At the ML-r²SCAN level, CaMgZn (space group C2/m) shows a Drude plasma energy ħΩ_p of 4.96 eV. According to ML-r²SCAN, an amorphous SiO₂–HfO₂ dielectric stack incorporating a layer of Ge–Ag–O with cation fractions of 75% Ge and 25% Ag (remark: a learned potential made the glass; this method failed a lab check; the HfO2 is largely crystalline) has a V_th shift of -0.489 V. According to ML-HSE06 + SOC, the interface of Al₀.₀₆₂₅Ga₀.₉₃₇₅As₀.₅₆₂₅Sb₀.₄₃₇₅ with InₓGa₁₋ₓP (x = 0.6875), strained to GaAs₀.₄₃₇₅Sb₀.₅₆₂₅ (110) (remark: this method failed a lab check) has a conduction band lineup (In₀.₆₈₇₅Ga₀.₃₁₂₅P measured from Al₀.₀₆₂₅Ga₀.₉₃₇₅As₀.₅₆₂₅Sb₀.₄₃₇₅) of -0.18 eV. At the ML-r²SCAN level, Sc₃In₃Ru₄Au₆ (space group Pmmm) shows a bulk elastic modulus of 148 GPa. According to ML-r²SCAN, crystalline AlRu on an Al₂O₃ substrate, with 7 interfacial O atoms per nm² (remark: a learned potential made the glass; this method failed a lab check) has a gate electrode EWF of 4.60 eV. At the ML-r²SCAN level, crystalline Zn₃WN₄ on an Al₂O₃ substrate, with 2 interfacial O atoms per nm² (remark: a learned potential made the glass; this method failed a lab check) shows a gate electrode EWF of 4.56 eV. At the ML-r2SCAN+U and HSE06 level, Na₂MnGeO₄ (space group Pc) shows a low-frequency dielectric constant of 5.84. According to ML-r2SCAN with HSE06 band edges, a lanthanum-on-thorium substitution in thorium oxyselenide (ThOSe) (space group P4/nmm) (in the growth that favours it most) (remark: further charges may be stable) has an energy of defect formation with the Fermi level at the gap centre of -0.08 eV.